Estimates, from a fitted model

compound | ML-estimated bandgap [electron volts]
Ba3HoMn3IrO12, 0.9
Sr2HoSbO6, 4.1
SrFe2Ge2O8, 2.5
SrMgAg2As2, 0.50
Ca3La3In5O15, 4.0
ZnCu3Ti4O12, 1.8
KCr(PS3)2, 1.8
BaP10Sn7, 0.78
Li2AlGaTe4, 2.3
LiCr0.83Mn1.17O4, 1.4
Nd10S14O, 2.7
Mg2AlAgS4, 3.5
AgBiS0.8Te0.2Se, 0.50
Rb1.56Ni0.73Ti7.27O16, 2.5
MgMoZn2O6 (Fm-3m, cubic), 3.0
Cu2Sn0.27Si0.73S3, 1.9
Zn0.93Mn0.07S, 3.5
Ti0.01Hf0.99O2, 5.3
GaSe0.42Te0.58, 1.6
BaAl2Ni2S6, 1.7
LiCrPdSe4, 0.48
GdCd4Sc3O10, 3.8
In2SiPbSe6, 1.8
Pr2ZnS4, 2.5
Li0.49K0.01GeS4Pb1.75, 2.0
YbSe4Cl6, 2.1
YIn3S6, 1.3
CrSbSe2O, 0.73
Ag2H9N2OF3, 4.4
BaPt3O4, 0.60
Co2.88In0.12O4, 1.5
Li0.94Tl0.06Cl, 7.1